Estimates, from a fitted model

# ML-estimated lattice thermal conductivity [W/(m K)]; ML-estimated thermal conductivity κ [W m⁻¹ K⁻¹]; ML-estimated hardness [gigapascals]
calcium potassium arsenide (CaKAs) 1.97 2.3 1.69
TiSb3Rh3S14 3.82 3.0 2.68
ErScO3 3.44 2.8 9.2
Ce3.26Er13.04Ta0.6Co68.9Cu14.2 5.5 16 5.3
PrAgSSe 0.99 0.9 1.53
Li5SnP3 3.06 3.9 4.41
Sr3SnGe7 (space group P21/m) 1.01 7.0 3.26
Be2Te2Ir3S6 17.5 6.9 5.4
silver indium zinc selenide (Ag0.96InZn0.04Se2) 0.488 0.9 1.36
strontium gallium antimonide (Sr5Ga2Sb6) 0.96 1.1 2.51
Fe0.06Co0.94PS0.86 22.8 14 12.9
samarium magnesium arsenide (SmMg2As2) 5.9 4.9 4.72
ErPtSb 3.08 3.2 5.3
Ca5Ga2Sb6 1.20 1.4 2.75
intermetallic La0.91Rh0.12Ta3.88Cd11.97 (space group Im-3) 1.67 9 3.33
intermetallic NdNiSn0.7Pb0.3 2.47 9 4.19